Surrogate-model predictions

Compound, Space group, System, Theory, Migration barrier [eV]
SiC, P63mc, "La migration by the vacancy mechanism, 4H, on C's site, paired with a vacancy of C, charge -2", ML-predicted r²SCAN, 4.59